Machine-learning estimates, not calculations

We ran ML-HSE06 on Y replacing a Ga atom beside an O_N substitution in wurtzite GaN [P63mc] and found that its energy released by the reaction O_N(+1) + Y_Ga(0) → O_N–Y_Ga(+1) is 0.45 eV.
When a complex of an As_Si substitution and I replacing a Si atom in 4H-SiC is calculated with ML-estimated HSE06, the equilibrium binding energy at mid-gap is -0.23 eV.
When substitutional Na on the Si site adjacent to a single H interstitial in diamond cubic Si [Fd-3m] is calculated with surrogate HSE06, the binding energy (Fermi level at the valence band's top) is 0.98 eV.
When In at a Ge site next to Se replacing a Ge atom in germanium is calculated with surrogate HSE06, the binding energy (attraction positive) for In_Ge(-1) + Se_Ge(+2) → In_Ge–Se_Ge(+1) is 1.11 eV.
We ran ML-predicted HSE06 on Br on O's site next to P on Hf's site in baddeleyite-type HfO2 and found that its binding energy (positive if they attract) (Br_O(-1) + P_Hf(-3) → Br_O–P_Hf(-4)) is 1.97 eV.
We ran ML-estimated hybrid DFT (HSE06) on a vacancy of Ga next to interstitial vanadium (V, which isn't a vacancy) in zinc-blende GaAs [F-43m] and found that its complex binding energy (($\mathrm{V_{Ga}}$-$\mathrm{vanadium_{i}}$)′ from $\mathrm{V_{Ga}}$′′ + $\mathrm{vanadium_{i}}^{•}$, positive if bound) is 2.33 eV.
We ran ML-HSE06 on Ba on In's site next to Si on In's site in zinc-blende InP and found that its binding energy in the neutral charge state is 1.7 eV.
We ran ML-estimated HSE06 on the C_Zr-Ti_Zr complex in Hf0.5Zr0.5O2 in hafnia's polar orthorhombic form, with Hf and Zr in alternate (001) planes and found that its pair binding energy (C_Zr(-2) + Ti_Zr(-1) → C_Zr–Ti_Zr(-3)) is 0.2 eV.
When a nearest-neighbor pair of sulfur on the carbon site and a hafnium atom occupying a carbon site in diamond is calculated with ML-predicted HSE06, the binding energy (positive if they attract) (between neutral defects) is 0.76 eV.
We ran ML-predicted HSE06 on the Mn_Zr-Cl_i complex in ZrSiO4 [I41/amd] and found that its charge-conserving binding energy for Mn_Zr(+1) + Cl_i(+1) → Mn_Zr–Cl_i(+2) is 0.35 eV.
When a Co interstitial beside a Nb atom occupying a Mo site in bulk 2H-MoS2 is calculated with ML-estimated HSE06, the reaction energy gain for Nb_Mo(-1) + Co_i(+1) → Nb_Mo–Co_i(0) is 0.5 eV.
We ran ML-predicted HSE06 on a complex of the O_i defect and the Cu_Ti substitutional defect at nearest-neighbour separation in rutile TiO2 [P42/mnm] and found that its charge-neutral pair binding energy is 0.98 eV.